Machine-learning estimates, not calculations

* BaF2(110) (fluorite type) covered by Cr(110): ML-predicted r2SCAN+rVV10 (remark: this method failed a lab check: a work of adhesion's change between two substrates) interfacial work of separation 0.63 J/m²
* Pnma Ru4Si3(001) on P4/mmm FePt(001): ML-predicted r2SCAN+rVV10 interfacial work of separation 4.11 J/m²
* film of TiAl(101) (P4/mmm) on InF3(0001) (R-3c): ML-predicted r2SCAN+rVV10 (remark: this method failed a lab check: work of separation) interfacial work of separation 2.28 J/m²
* film of Be(10-11) (P63/mmc) on TlInTe2(110) (I4/mcm): ML-predicted r2SCAN+rVV10 (remark: this method failed a lab check: work of separation) interfacial work of separation 0.98 J/m²